Please note that all values here are machine-learned estimates of the indicated method's results, not actual calculations or measurements. Some random noise has been added.

Our ML-predicted r2SCAN+rVV10 estimate of the work of separation (relaxed, with the impurity staying on whichever surface gives the lower energy) for the interface between Al3Sc(111) and Al-ended Ta2AlC(0001) (211 MAX structure) containing a sheet density of 1.4e15 Al atoms per cm² (remark: this method has passed no lab check, and failed one on pairs that react) is about 2.3 J/m².
With the ML-predicted HSE06 functional, the trap binding energy (last interstitial only, all species neutral, positive if trapped) for the complex formed when the S_i defect joins the ZnV complex in Ge (Fd-3m) works out to 4.44 eV.
We consider the RuAl(110)-on-WC-ended W2C(110) (ζ-Fe2N structure) interface carrying 3/4 ML of Ti (remark: this method has passed no lab check, and failed one on pairs that react), for which the ML-predicted r2SCAN+rVV10 relaxed film-substrate work of separation is 4.81 J/m².
With exchange and correlation described by ML-predicted HSE06, the neutral-pair binding energy (positive when the pair is more stable than its separate neutral parts) for a pair of adjacent defects in monolayer MoSe2 comprising the Cr adatom and an extra Cl atom on the monolayer is 2.55 eV.
This section concerns the Ru(0001)/baddeleyite-type HfO2(-111) stack with 11.5 atoms/nm² of S between the layers (remark: this method failed a lab check: a work of adhesion's change between two substrates), whose relaxed work of adhesion in ML-predicted r2SCAN+rVV10 is 0.6 J/m2.
We report the ML-predicted r2SCAN impurity-modified work of separation for the TiN(001)/Ta-ended 211 MAX-type Ta2AlC(0001) stack with an amount of Si equivalent to 2/3 ML between the layers (remark: not checked against measurements) as 0.69 J/m2.
Within the ML-predicted r2SCAN+rVV10 approximation, the interfacial work of separation for Ta(110) on corundum-type Al2O3(11-20) with 9.8e14 atoms/cm² of Si where the two meet (remark: this method failed a lab check: a work of adhesion's change between two substrates) takes the value 1.5 J/m2.
When Hf(0001) bonded to rock salt-type LiCl(001) with 7.0 atoms of P per square nanometre in between (remark: this method failed a lab check: a work of adhesion's change between two substrates) is treated with ML-predicted r2SCAN+rVV10, the relaxed work of separation (cost per unit area of detaching the film, with the impurity on the more favourable face) is 0.45 J/m².
For one In atom in place of a host Si atom located at the Si(110)/IrSn2 boundary (remark: an idealized interface), the interface segregation energy (lowest-energy interface site minus semiconductor bulk site) expected from ML-predicted r2SCAN is about -1.84 eV.
ML-predicted HSE06 predicts the stepwise interstitial binding energy for Li at an interstitial site attached to the dopant-decorated vacancy Sb2V in silicon (remark: all defects neutral) to be about 1.61 eV.
For one O atom in an interstitial position placed at the NiP3-on-Si(110) interface (remark: an idealized interface), the interfacial dopant segregation energy at the ML-predicted r2SCAN level of theory is -0.47 eV.
The ML-predicted r2SCAN+rVV10 number for the work of separation (relaxed, with the impurity staying on whichever surface gives the lower energy) of Ag(001)/HfGeO4(001) (scheelite structure) with 1/3 ML of N between film and substrate (remark: this method failed a lab check: a work of adhesion's change between two substrates) is 0.5 J/m2.
Property: interfacial segregation energy (energy at the preferred interface site, taking the semiconductor interior as zero); system: the B_Si substitutional defect located at the Si(110)/Er boundary (remark: an idealized interface); ML-predicted r2SCAN value: -1.0 eV.
[ML-predicted HSE06] The binding energy (cost of moving the two defects far apart, all species neutral) for Ni at an interstitial site as a nearest neighbour of an extra Zn atom between lattice sites in In0.5Ga0.5As, with In and Ga in alternate (001) planes (the real alloy is mostly random) is 0.58 eV.
For BeO with Ag substituting for Be sitting right next to a vacant O site, we find the ML-predicted HSE06 neutral complex binding energy to be 7.0 eV.
Result for the vanadium-on-Ge substitution and W on the Ge sublattice on neighbouring sites in germanium, ML-predicted HSE06 level, binding energy (separated minus paired, all defects neutral): 1.69 eV.
